P63/mmc Ti3Si0.4Ge0.6C2 has an ML-estimated thermal expansion coefficient that is 9.6 10⁻⁶/K.
Li9PbS13Sb3 has an ML-estimated volume per atom that is 21.8 Å^3.
For comparison, F6Rb2Sn has an ML-estimated ΔH_f of -3.0 eV/atom.
Table 1. Selected properties of CCo6Ru6. ML-estimated Debye temperature: 510 K
<!-- In0.6Al0.2Co6.32W0.88 ML-estimated elastic stiffness constant C11: 252 GPa -->
Assume the ML-estimated high-frequency dielectric constant of Bi0.4Y0.6VO4 is 5.4.
In CuGaMgSe3 the ML-estimated lattice thermal conductivity is 2.61 W/(m K) at room temperature.
A: AgCeEuH6 has an ML-estimated formation enthalpy per atom of -0.53 eV atom⁻¹.